Surrogate-model predictions for materials that may not exist:

Task: estimate the ML-DFT-r2SCAN result for amorphous (TeO2)0.5(SiO2)0.22(TiO2)0.21(BaO)0.07 (remark: a learned potential made the glass).
Answer: static dielectric constant ε0 16.2

Q: What does ML-DFT-r2SCAN give for amorphous Ti65Ba22Hf13 oxide (remark: a learned potential made the glass)?
A: The static dielectric constant ε0 is 21.8.

Q: What does ML-DFT-r2SCAN give for amorphous Sb30Ge4Se66 (remark: a learned potential made the glass)?
A: The static dielectric constant ε0 is 22.6.

Task: estimate the ML-DFT-r2SCAN result for amorphous B49N23H17C11 (density 1.921 g/cm³) (remark: a learned potential made the glass).
Answer: static dielectric constant ε0 6.77

Task: estimate the ML-DFT-r2SCAN result for amorphous Al0.62Si0.38O0.709N0.654 (remark: a learned potential made the glass).
Answer: static dielectric constant ε0 8.7

Q: What does ML-DFT-r2SCAN give for amorphous Si25Te20Se55 (at.%) (remark: a learned potential made the glass)?
A: The static dielectric constant ε0 is 7.9.

Task: estimate the ML-DFT-r2SCAN result for amorphous P92W8 oxynitride with 24% N (remark: a learned potential made the glass).
Answer: static dielectric constant ε0 5.86

Task: estimate the ML-DFT-r2SCAN result for amorphous In2O3–ZnO–Ga2O3 (31.9 mol% In2O3, 51.9 mol% ZnO, 16.3 mol% Ga2O3) (remark: a learned potential made the glass).
Answer: static dielectric constant ε0 14.2